Machine-learning estimates, not calculations

Compound & Symmetry & Case & Theory & Remark & Result \\
\hline
monoclinic ZrO2 & P21/c & Fe on Zr's site next to a vacancy of Zr & estimated HSE06 & shallow levels aren't counted & acceptor ionization energy (-1/0) 1.29 eV \\
zinc blende GaAs & F-43m, no. 216 & Li interstitial complexed with the Li interstitial & ML-HSE06 & shallow levels aren't counted & (0/+2) defect level above the top of the valence band 1.26 eV \\
wurtzite ZnO & P63mc & Cu on Zn's site next to interstitial Fe & estimated HSE06 & - & binding energy E$_b$ for Cu$_{Zn}^{0}$ + Fe$_{i}^{+1}$ ⇌ (Cu$_{Zn}$–Fe$_{i}$)$^{+1}$ (energy released on pairing) 0.78 eV \\
Si-I & - & substitutional Se dopant complexed with the F interstitial & ML-HSE06 & - & binding energy E$_b$ for E$_F$ at midgap (energy released on pairing) 1.16 eV \\